# Properties predicted by machine learning for materials that may not exist (not calculations)

Calculations on amorphous DyAlO<sub>3</sub>/GaN with ML-r2SCAN with hybrid band edges (remark: a learned potential made the glass; this method failed a lab check; 4f levels left out) yield a ΔE<sub>c</sub> (DyAlO<sub>3</sub> relative to GaN) of 1.88 eV. Calculations on La<sub>6</sub>BiSb<sub>2</sub>Se<sub>3</sub> [No. 12] with ML-r2SCAN+rVV10 yield a formation energy from the elements of -1.86 eV atom⁻¹. With ML-r2SCAN+U+rVV10, we obtain for Lu<sub>2</sub>Mo<sub>2</sub>P<sub>3</sub>O<sub>12</sub> [No. 20] a formation energy from the elements of -2.77 eV atom⁻¹. With an ML model of a dielectric-dependent hybrid + spin-orbit coupling, we obtain for the KTaO<sub>3</sub>/BiAlO<sub>3</sub> interface, strained to BaHf<sub>0.25</sub>Ti<sub>0.75</sub>O<sub>3</sub> (001) (remark: this method failed a lab check) a ΔE<sub>v</sub> (KTaO<sub>3</sub> relative to BiAlO<sub>3</sub>) of -0.57 eV.